Estimates for ideal, clean interfaces

Q: What does ML-estimated r2SCAN+rVV10 give for Fm-3m TiN (100) grown on Fm-3m YP (100)?
A: The W_sep is 0.95 J m-2.

Q: What does ML-estimated r2SCAN+rVV10 give for Pbam Y4C5 (010) grown on I4_1/amd YVO4 (100) (remark: this method failed a lab check: work of separation)?
A: The W_sep is 2.26 J m-2.

Q: What does ML-estimated r2SCAN+rVV10 give for P4/mmm NbRu(111) on P63/mmc RhTe(10-10)?
A: The W_sep is 2.75 J m-2.

Q: What does ML-estimated r2SCAN+rVV10 give for P6_3/mmc Ti3SiC2 (0001) grown on P6/mmm YbSi2 (10-11)?
A: The W_sep is 3.39 J m-2.

Q: What does ML-estimated r2SCAN+rVV10 give for Fm-3m K2Te (111) grown on R-3m YOF (0001)?
A: The W_sep is 0.19 J m-2.

Q: What does ML-estimated r2SCAN+rVV10 give for I4_1md NbP (101) grown on P4_2/mnm MgF2 (100) (remark: this method failed a lab check: work of separation)?
A: The W_sep is 0.39 J m-2.

Q: What does ML-estimated r2SCAN+rVV10 give for Fm-3m Li3Sb (111) grown on Fd-3m C (111)?
A: The W_sep is 1.83 J m-2.

Q: What does ML-estimated r2SCAN+rVV10 give for Pnma YCuS2 (001) grown on Fm-3m CeO2 (111)?
A: The W_sep is 0.58 J m-2.

Q: What does ML-estimated r2SCAN+rVV10 give for P4/mmm MnPt (001) grown on Fm-3m TaC (100)?
A: The W_sep is 2.97 J m-2.

Task: estimate the ML-estimated r2SCAN+rVV10 result for Fd-3m LuRh2(100) on R-3c LaAlO3(01-12) (remark: this method failed a lab check: work of separation).
Answer: W_sep 2.9 J m-2

Task: estimate the ML-estimated r2SCAN+rVV10 result for Fm-3m ZrB12 (111) grown on Pm-3m LuMg (111).
Answer: W_sep 5.07 J m-2

Task: estimate the ML-estimated r2SCAN+rVV10 result for Pb(001) on ZnF2(100) (rutile structure) (remark: this method has passed no lab check, and failed one on pairs that react).
Answer: W_sep 0.39 J m-2

Q: What does ML-estimated r2SCAN+rVV10 give for P213 PtAl(110) on Fm-3m Cu(110)?
A: The W_sep is 3.37 J m-2.

Task: estimate the ML-estimated r2SCAN+rVV10 result for I4_1/a SrWO4 (112) grown on I4_1/a CaWO4 (001).
Answer: W_sep 0.92 J m-2

Q: What does ML-estimated r2SCAN+rVV10 give for I-43d Y2C3 (110) grown on Pm-3m FeCo (110)?
A: The W_sep is 2.52 J m-2.

Task: estimate the ML-estimated r2SCAN+rVV10 result for Pm-3m HoTl(111) on Fm-3m NdTe(100).
Answer: W_sep 1.27 J m-2